{"formula": "Gd3SbO3", "sg": "C2/m", "case": "(20-1) surface, from the bulk band edges", "xc": "ML-HSE06", "ionization energy [eV]": 3.14}
{"formula": "Gd3BiO6", "sg": "No. 166", "case": "(10-17) face, from the bulk band edges", "xc": "ML-r2SCAN", "ionization energy [eV]": 4.49}
{"formula": "Sr2Cs2NiO2Se2", "sg": "I4/mmm", "case": "(001) surface, from the bulk band edges", "xc": "ML-r2SCAN", "ionization energy [eV]": 2.63}
{"formula": "Ca3Sb2", "sg": "No. 167", "case": "(0001) face, from the bulk band edges", "xc": "ML-r2SCAN", "ionization energy [eV]": 3.36}
{"formula": "ordered Cs1.5Na0.5MoS4", "sg": "No. 164", "case": "(01-11) face, from the bulk band edges", "xc": "ML-r2SCAN", "ionization energy [eV]": 5.27}
{"formula": "SbVSe3", "sg": "R-3", "case": "(10-14) surface, from the bulk band edges", "xc": "ML-r²SCAN+rVV10", "ionization energy [eV]": 4.95}
{"formula": "Te4Sb2S9", "sg": "No. 15", "case": "(110) face, from the bulk band edges", "xc": "ML-HSE06", "ionization energy [eV]": 5.83}
{"formula": "NdPS", "sg": "No. 62", "case": "(101) face, from the bulk band edges", "xc": "ML-HSE06", "remark": "4f levels left out", "ionization energy [eV]": 4.14}
{"formula": "Ag2PtF6", "sg": "No. 148", "case": "(01-12) face, from the bulk band edges", "xc": "ML-r²SCAN+rVV10", "ionization energy [eV]": 7.76}
{"formula": "LiNiP2S7", "sg": "No. 38", "case": "(010) face, from the bulk band edges", "xc": "ML-HSE06", "ionization energy [eV]": 6.68}
{"formula": "Mg5CBi2", "sg": "No. 75", "case": "(001) face, from the bulk band edges", "xc": "ML-HSE06", "ionization energy [eV]": 4.33}
{"formula": "CuV2O6", "sg": "No. 15", "case": "(10-2) face, from the bulk band edges", "xc": "ML-HSE06", "ionization energy [eV]": 9.07}
{"formula": "Sb2O3", "sg": "P212121", "case": "(001) surface, from the bulk band edges", "xc": "ML-r2SCAN", "ionization energy [eV]": 5.59}
{"formula": "BaSrGe", "sg": "No. 62", "case": "(100) face, from the bulk band edges", "xc": "ML-r2SCAN", "ionization energy [eV]": 1.96}
{"formula": "Zn2SrTe3", "sg": "No. 70", "case": "(010) face, from the bulk band edges", "xc": "ML-HSE06", "ionization energy [eV]": 5.13}
{"formula": "TiP2O7", "sg": "No. 33", "case": "(210) face, from the bulk band edges", "xc": "ML-HSE06", "ionization energy [eV]": 10.52}
{"formula": "Li16ErSb3O17", "sg": "C2/c", "case": "(110) surface, from the bulk band edges", "xc": "ML-HSE06", "remark": "4f levels left out", "ionization energy [eV]": 6.39}
{"formula": "Cs15Zn4Sn7As6P11", "sg": "No. 6", "case": "(210) face, from the bulk band edges", "xc": "ML-r2SCAN", "ionization energy [eV]": 3.15}
{"formula": "Li2Cu2Ti4O11", "sg": "P-1", "case": "(001) surface, from the bulk band edges", "xc": "ML-r2SCAN", "ionization energy [eV]": 6.06}
{"formula": "C6H6N2O4", "sg": "No. 7", "case": "(010) face, from the bulk band edges", "xc": "ML-HSE06", "ionization energy [eV]": 7.12}
{"formula": "La3GaO6", "sg": "No. 36", "case": "(110) face, from the bulk band edges", "xc": "ML-HSE06", "ionization energy [eV]": 5.70}
{"formula": "BaMgTi2O6", "sg": "P4/mmm", "case": "(111) surface, from the bulk band edges", "xc": "ML-r2SCAN", "ionization energy [eV]": 5.89}
{"formula": "KBaLaF6", "sg": "No. 174", "case": "(10-11) face, from the bulk band edges", "xc": "ML-HSE06", "ionization energy [eV]": 9.20}
{"formula": "Cu3Ni4O7", "sg": "No. 1", "case": "(-111) face, from the bulk band edges", "xc": "ML-r²SCAN+U", "ionization energy [eV]": 4.70}
{"formula": "TaS4", "sg": "No. 15", "case": "(131) face, from the bulk band edges", "xc": "ML-r²SCAN+rVV10", "ionization energy [eV]": 4.67}
{"formula": "MnGe2F6", "sg": "P21/c", "case": "(10-1) surface, from the bulk band edges", "xc": "ML-HSE06", "ionization energy [eV]": 7.07}
{"formula": "ordered MgTe0.2S0.8", "sg": "No. 119", "case": "(100) face, from the bulk band edges", "xc": "ML-HSE06", "ionization energy [eV]": 5.80}
{"formula": "Gd2TaO5", "sg": "No. 62", "case": "(101) face, from the bulk band edges", "xc": "ML-r2SCAN", "ionization energy [eV]": 2.91}
{"formula": "Hg(CN)2", "sg": "I-42d", "case": "(102) surface, from the bulk band edges", "xc": "ML-r2SCAN", "ionization energy [eV]": 7.97}
{"formula": "SrRh2(P2O7)2", "sg": "P-1", "case": "(001) surface, from the bulk band edges", "xc": "ML-HSE06", "ionization energy [eV]": 7.59}
{"formula": "Mg(OH)2", "sg": "No. 62", "case": "(102) face, from the bulk band edges", "xc": "ML-HSE06", "ionization energy [eV]": 6.84}
{"formula": "ZnCaSiS4", "sg": "No. 11", "case": "(010) face, from the bulk band edges", "xc": "ML-r²SCAN+rVV10", "ionization energy [eV]": 6.55}